Estimated by a model fitted to DFT

BN (F-43m), Ge on B's site next to Si on B's site by estimated HSE06 (remark: shallow levels aren't counted) → transition level (2+/0) above E_v 4.5 eV
monoclinic ordered Hf0.5Zr0.5O2 (Pc), Se(O)–Sr(Hf), atomically ordered alloy by ML-predicted HSE06 (remark: shallow levels aren't counted) → transition level (0/2-) above E_v 2.29 eV
bixbyite In2O3 (Ia-3), Re on In's site next to a vacancy of In by surrogate HSE06 (remark: shallow levels aren't counted) → transition level (3+/+) above E_v 1.04 eV
cubic C (Fd-3m), substitutional Ni dopant neighboring a substitutional vanadium dopant by ML-estimated HSE06 (remark: shallow levels aren't counted) → acceptor level (0/-) above E_v 2.61 eV